# Output of a DFT surrogate (not calculations)

compound	space group	theory	remark	result
melt-quenched amorphous Te₇₅Ge₂₀Ga₅	-	ML-r2SCAN+D3	a learned potential made the glass	ΔEf 0.03 eV atom⁻¹
Ba2AgAu3Ge4	P-4m2	ML-r2SCAN	-	B0 73 GPa
NaAg3S2	R-3m	ML-r2SCAN	-	clamped-ion permittivity ε∞ computed with the r2SCAN functional 5.87
Y₅GaSe₅	C2/m	ML-r2SCAN+rVV10	-	modulus of rigidity 40.1 GPa